Machine-learning estimates, not calculations

According to ML-r2SCAN+rVV10, a film of PtCoO2(0001) on Mo2GaC(0001) has a work of separation of 6.86 J/m². According to ML-r2SCAN+rVV10, a film of TiSb2(101) on W2B(001) has a work of separation of 3.67 J/m². At the ML-r2SCAN+rVV10 level, Fd-3m ZnCr2O4(100) on R-3m KSmS2(10-14) shows a work of separation of 1.3 J/m². According to ML-r2SCAN+rVV10, a film of NiGe(001) on monoclinic BiVO4(010) (remark: this method failed a lab check: work of separation) has a work of separation of 0.97 J/m². According to ML-r2SCAN+rVV10, a film of CdZnTe2(001) [zincblende (100)] on monoclinic Al2O3(100) has a work of separation of 0.29 J/m². According to ML-r2SCAN+rVV10, a film of Co2Si(101) on LiGa(111) has a work of separation of 2.43 J/m². At the ML-r2SCAN+rVV10 level, a film of Ni(110) on NbGe2(0001) shows a work of separation of 4.21 J/m². According to ML-r2SCAN+rVV10, a film of Pm(0001) on In2Ge2O7(010) (remark: this method failed a lab check: work of separation) has a work of separation of 3.04 J/m². According to ML-r2SCAN+rVV10, a film of CsS(010) on CaO2H2(0001) has a work of separation of 0.23 J/m². According to ML-r2SCAN+rVV10, a film of Bi(0001) on RbNdO2(10-14) (remark: this method failed a lab check: work of separation) has a work of separation of 0.39 J/m². At the ML-r2SCAN+rVV10 level, a film of FeNi(101) on RbI(110) (remark: this method failed a lab check: work of separation) shows a work of separation of 0.49 J/m². At the ML-r2SCAN+rVV10 level, Re(0001) on a TiSi2(010) (C54 structure) substrate (remark: this method has passed no lab check, and failed one on pairs that react) shows a work of separation of 4.03 J/m². According to ML-r2SCAN+rVV10, a film of HfSi2(010) on ZnGa2O4(100) (remark: this method failed a lab check: work of separation) has a work of separation of 2.78 J/m². At the ML-r2SCAN+rVV10 level, Fm-3m Li2S(110) on Cmcm AgCuS(110) shows a work of separation of 0.71 J/m². According to ML-r2SCAN+rVV10, a film of HfB12(111) on InSb(111)A (remark: this method failed a lab check: work of separation) has a work of separation of 1.46 J/m². At the ML-r2SCAN+rVV10 level, Al(111) on a MgTiO3(10−14) (ilmenite type) substrate (remark: this method failed a lab check: a work of adhesion's change between two substrates) shows a work of separation of 0.91 J/m². At the ML-r2SCAN+rVV10 level, a film of VN(100) on Pb2ZrTiO6(110) [perovskite (100)] (remark: this method failed a lab check: work of separation) shows a work of separation of 2.42 J/m². According to ML-r2SCAN+rVV10, a film of Mo2GaC(0001) on GeSb2Te4(0001) (remark: this method failed a lab check: work of separation) has a work of separation of 2.19 J/m². At the ML-r2SCAN+rVV10 level, a film of Ir3Si(101) on TiSb2(112) shows a work of separation of 3.28 J/m². According to ML-r2SCAN+rVV10, a film of NaYS2(0001) on hexagonal CdS(0001)B has a work of separation of 0.99 J/m². According to ML-r2SCAN+rVV10, Pnma SrNbO3(010) on Fm-3m KF(100) (remark: this method failed a lab check: work of separation) has a work of separation of 0.96 J/m². At the ML-r2SCAN+rVV10 level, a film of YPt2(110) on Cu2GeS3(010) (remark: this method failed a lab check: work of separation) shows a work of separation of 2.09 J/m². According to ML-r2SCAN+rVV10, a film of YGe3(010) on RbHgF3(100) (remark: this method failed a lab check: work of separation) has a work of separation of 4.62 J/m². According to ML-r2SCAN+rVV10, a film of MgB2(10-11) on PtGe(001) has a work of separation of 2.2 J/m².